A fitted model's guesses for possibly hypothetical materials:

Pt3Sn(111) on Ta2Si(112) (CuAl2 structure); ML-r2SCAN+rVV10 (remark: this method failed a lab check); reversible work per unit area to separate the interface into two free surfaces: 4.11 J/m²
Ba2RuIr3O12 in Cm, #8; ML-HSE06; predicted energy gap: 0.06 eV
film of Eu on GaN(0001); ML-r2SCAN; interfacial energy: 0.13 J/m²
P4/nmm Ba2OTe(001) on Imma Zn2SnO4(001) [spinel (100)]; ML-r2SCAN+rVV10 (remark: this method failed a lab check); work per unit area to separate the interface into two free surfaces: 0.97 J/m²